Provenance: each value below was estimated by a machine-learned model emulating the named method, and none was calculated or measured. Some random noise has been added.

For a defect pair in Si2N2O (Cmc21) with Cl at a site normally held by O next to substitutional Au on the Si site, we find the ML-estimated HSE06 association energy (energy released on pairing, with all species neutral) to be 5.6 eV.
Using ML-estimated r2SCAN, we find that the relaxed work of separation (impurity left on the energetically preferred surface) for the interface between Sn(100) and rock salt-type HfN(001) containing 9.8 atoms/nm² of H (remark: not checked against measurements) is about 0.70 J/m2.
In the case of the Cd-on-Hf substitution directly beside the F_i defect in hafnon, HfSiO4, the neutral binding energy (referenced to the two isolated neutral defects, positive if pairing is favoured) from ML-estimated HSE06 is 1.0 eV.
In this work, the work of adhesion (energy per area to part the interface into relaxed surfaces, leaving the impurity where the energy is lower) for TiSi-ended Mn5Si3-type Ti5Si3(10-11) coated with W(110), with 4.1 atoms/nm² of Zr at the boundary (remark: this method has passed no lab check, and failed one on pairs that react) at the ML-estimated r2SCAN+rVV10 level is 4.0 J/m2.
The table lists the ML-estimated r2SCAN relaxed film-substrate work of separation for the Pd(111)/monoclinic tungsten trioxide-type WO3(010) interface after the addition of S at a coverage of 0.71 ML (remark: not checked against measurements) as 0.11 J/m².
This section concerns a vacancy on the S sublattice and a single Co atom replacing W on neighbouring sites in monolayer WS2, whose defect-pair binding energy (all species neutral, positive for attraction) in ML-estimated HSE06 is about 1.8 eV.
Going by ML-estimated r2SCAN, the energy of segregation (dopant at the optimal interface site minus dopant in the semiconductor) for As occupying one Si site placed at the Ba-on-Si(001) interface (remark: an idealized interface) should be -0.88 eV.
With the ML-estimated r2SCAN+rVV10 functional, the relaxed separation work (lower of the values for leaving the impurity on the film or on the substrate) for the Cr(110)/La2O3(0001) (A-type sesquioxide structure) boundary decorated with 0.17 ML of Si (remark: this method failed a lab check: a work of adhesion's change between two substrates) works out to 1.6 J/m2.
The ML-estimated r2SCAN data give the segregation energy (best interface site versus semiconductor bulk, negative values favour pile-up) for an interstitial Fe atom placed at the ZrSi-on-Ge(111) interface (remark: an idealized interface) as -3.17 eV.
Within the ML-estimated r2SCAN approximation, the energy of segregation (dopant at the optimal interface site minus dopant in the semiconductor) for one B atom in place of a host Si atom located at the SiGe(001)/TaRh3 boundary (remark: an idealized interface) takes the value -0.2 eV.
Based on ML-estimated HSE06, the defect-pair binding energy (all species neutral, positive for attraction) for a defect pair in germanium with the Cu_Ge substitutional defect next to a single W atom replacing Ge is estimated at about 0.95 eV.
The entry for one Ni atom in an interstitial position at the junction of Be and SiGe(001) (remark: an idealized interface) records the ML-estimated r2SCAN dopant segregation energy (best interface site relative to the semiconductor interior, negative if the interface is preferred) as -1.79 eV.
Applied to scheelite-type BaWO4(001) covered first with S at a dose of 4.8e14 cm^-2 and then with Tl(0001) (remark: this method failed a lab check: a work of adhesion's change between two substrates), ML-estimated r2SCAN+rVV10 gives the work of separation as 0.43 J/m².
The segregation energy (negative when the best interface site is more stable than a site inside the semiconductor) for the P_Si substitutional defect located at the Si(111)/CuZn boundary (remark: an idealized interface), according to ML-estimated r2SCAN, is -1.1 eV.
With exchange and correlation described by ML-estimated r2SCAN, the interface segregation energy (lowest-energy interface site minus semiconductor bulk site) for an interstitial Pt atom at the plane of contact between NiP and Si(110) (remark: an idealized interface) is about -2.1 eV.
This section concerns the B_i defect at the interface between Nb3Pt and Si(110) (remark: an idealized interface), whose segregation energy per dopant atom in ML-estimated r2SCAN is -4.2 eV.
According to ML-estimated r2SCAN, the interface segregation energy (lowest-energy interface site minus semiconductor bulk site) for Se occupying one Si site at the interface that SiGe(001) forms with Ti (hcp) (remark: an idealized interface) equals about -3.4 eV.
